Estimated by a model fitted to DFT

ML-HSE06 hybrid DFT gives Se diffusing interstitially in polar orthorhombic hafnia (6+ charge state) a migration barrier of 2.53 eV.